Estimates, from a fitted model

# ML-estimated fusion temperature [K]; ML-estimated Debye temperature θ_D [K]; ML-estimated linear expansion coefficient [10⁻⁶ K⁻¹]; ML-estimated thermal conductivity [W/(m K)]
CoBr₃: 503 147 27.8 1.28
Ba₃In₂Te₂I₈: 921 128 22.7 0.382
Mg₃Sb₁.₃₇Bi₀.₆₃: 1219 205 21.1 1.28
VRe₃: 2600 343 7.0 21.5
BaAl₁₂O₁₉: 1961 760 7.6 6.9
TeAl₂Au₂: 1055 189 15.5 22.3
Mg0.8Ca0.2S: 1935 490 15.1 4.61
VGe2 (P6422): 1474 499 12.9 11.0
BaGeI4: 752 124 27.4 0.333
Si₃NiI₁₄: 475 108 28.5 0.67
LuGe₂: 1446 284 13.7 18.2
Sb₂W: 1536 283 9.0 10.0
Nb₀.₄₉Hf₀.₅₁: 2130 163 7.4 18.2
Sm₃Dy₂As₂P₃: 2304 316 10.1 2.66
ErMo₂ClO₇: 1363 290 10.5 2.44
LaMn: 1139 186 11.8 5.3
BiP: 775 184 12.0 7.7
Cs₂Al₂Tl₂PdCl₁₂: 603 134 29.4 0.498
SnCdS₂: 1009 211 14.8 1.16
TeGe2O5: 1103 352 9.6 3.15
CrNi₃: 1582 476 12.2 33.8
ScCa₂: 1061 264 19.3 24.4
CsSF₅: 371 140 41.1 0.82
Rb₂ScF₅: 1132 260 24.5 1.57